Machine-learning estimates, not calculations

formula & space group & case & method & remark & result \\
\hline
monoclinic hafnium dioxide & P2$_1$/c & defect pair of a niobium substitutional on hafnium and a niobium substitutional on hafnium & ML-HSE06 hybrid DFT & shallow levels aren't counted & ε(+/0) − E$_v$ 3.73 eV \\
wurtzite gallium(III) nitride & P6$_3$mc & defect pair of a silver substitutional on gallium and an arsenic substitutional on nitrogen & surrogate HSE06 hybrid DFT & shallow levels aren't counted & ε(+/0) − E$_v$ 0.58 eV \\
ordered Hf$_{0.5}$Zr$_{0.5}$O$_2$ & Pc & defect pair of a carbon substitutional on hafnium and a nitrogen substitutional on oxygen, long-range-ordered alloy & ML-predicted HSE06 hybrid DFT & shallow levels aren't counted & ε(4+/3+) − E$_v$ 1.49 eV \\
α-quartz SiO2 & P3221 & Hf on Si's site next to Sr on Si's site & ML-predicted HSE06 hybrid DFT & shallow levels aren't counted & ε(+/0) − E$_v$ 0.97 eV \\
4H-SiC & P63mc & F on C's site next to O on Si's site & ML-HSE06 hybrid DFT & shallow levels aren't counted & ε(+/0) − E$_v$ 2.28 eV \\
alpha-Al2O3 & R-3c & Ba on Al's site next to Hf on Al's site & ML-HSE06 hybrid DFT & shallow levels aren't counted & ε(0/-) − E$_v$ 7.21 eV \\
m-zirconium oxide & - & defect pair of an iron substitutional on zirconium and a phosphorus substitutional on oxygen & ML-estimated HSE06 hybrid DFT & shallow levels aren't counted & ε(4+/3+) − E$_v$ 1.78 eV \\